tetragonal Mg2Cd3TiO4(PO4)2 in I4_1/acd; ML-r²SCAN+rVV10; net moment: 0.000 μB/atom
monoclinic Te12H26S2 in P2_1; ML-r²SCAN+rVV10; distance to the next conduction band: 0.17 eV
film of Mg(0001) on anatase-structured TiO2(001); ML-r²SCAN+rVV10 (remark: this method failed a lab check); contact angle: 25 degrees
Fe5CoSi3 in Amm2; ML-r2SCAN; size of the spin polarisation at Fermi level: 36.3 %
ZnGa4Hg2SeO11 in P-4; ML-r2SCAN; estimated gap slope with log volume: -2.25 eV
rhombohedral Y3CrO6 in R-3; ML-r²SCAN shifted to the HSE06 gap; refractive index at 589 nm (across c): 1.97
ScGeAs in P4/nmm; ML-r2SCAN; interband ε2 (2 eV): 14.4
triclinic ZnGa3AsS4 in P1; ML-r²SCAN+rVV10 and r²SCAN; largest longitudinal e: 0.17 C/m²
orthorhombic TbPtGa2 in Cmcm; ML-r2SCAN; isochoric specific heat at 298 K: 0.195 J/(g K)
monoclinic Sr15In6Ga4P20 in C2/c, phosphorus self-interstitial; ML-r²SCAN+rVV10 with HSE06 band edges (remark: further charges may be stable); transition level below conduction band (0/-1): 0.96 eV
Sr3GaAs3 in Pnma, at 300 K; ML-r2SCAN; median free path (heat carriers): 22.1 nm
SrZn2Bi2 in I4/mmm; ML-HSE06; estimated band gap with spin-orbit coupling: 0.00 eV
tetragonal MnTi2O6 in I4_1md; ML-r²SCAN+U shifted to the HSE06 gap; birefringence at 589 nm: 0.126
triclinic CsK7F29 in P1; ML-r²SCAN and HSE06; largest harvesting figure: 0.25 GPa
triclinic C8H7IO2Ru in P-1; ML-r²SCAN with spin–orbit coupling; valence spin splitting: 0.00 meV
Ru2TiAl in P-62m; ML-r2SCAN; permittivity at 633 nm (ε2): 25.3
V3Si5As in C2; ML-r²SCAN+rVV10; Young's modulus: 360 GPa
Pr3Si2Te8F in C2/c; ML-r2SCAN (remark: 4f moments left out); net moment: 0.000 μB/atom
Ta2B(101)/CaGe2O5(010); ML-r²SCAN+rVV10; shortest distance across: 1.93 Å
tetragonal Ca2HfBiN in P4/mmm; ML-r2SCAN; interband ε2 (0.5 eV): 21.4
trigonal ScNb24Co2C23 in P-3m1; ML-r2SCAN; elastic constant (C44): 164.0 GPa
tetragonal Sc3Ir2Pd in P4/mmm; ML-r2SCAN; universal anisotropy index: 0.33
Sb2PdS4 in P4/ncc; ML-r²SCAN shifted to the HSE06 gap; refractive index at 589 nm (across c): 3.83
monoclinic K2SrP2O7 in P2_1/c; ML-r2SCAN; mean sound speed: 3.17 km/s
film of LaInO3(110) on Cu2ZnSnS4(100); ML-r²SCAN+rVV10 with HSE06 band edges; conduction offset (film less substrate): 1.19 eV
I41/amd TiO2(112) on Pnma P2O5(100); ML-r²SCAN+rVV10; interface dipole: 0.36 eV
triclinic Ge2OsSi21O48 in P1; ML-r²SCAN shifted to the HSE06 gap; estimated onset above band gap: 1.292 eV
IrSiTe in Pbca; ML-r2SCAN; net moment: 0.000 μB/atom
hexagonal Na3LiP2O7 in P6_3mc; ML-r²SCAN shifted to the HSE06 gap; estimated onset above band gap: 1.231 eV
monoclinic Pr(HF)(YF4)2F in P2_1/m; ML-r2SCAN; hole Frohlich coupling: 15.1
monoclinic Cu2NiS3 in P2_1/m; ML-r²SCAN+rVV10; cohesive energy with spin-orbit coupling: 4.01 eV/atom
monoclinic CaIn2As2 in P2/m; ML-r²SCAN+rVV10 shifted to the HSE06 gap; refractive index at 589 nm: 4.17